Machine-learning estimates, not calculations

orthorhombic InS(101) deposited on orthorhombic OsAs2(010) | estimated r2SCAN+rVV10 | ideal work of separation (W_sep) 1 J/m^2
cubic Ni3Ge(100) deposited on FeB-type TiB(001) | estimated r2SCAN+rVV10 | ideal work of separation (W_sep) 5.4 J/m^2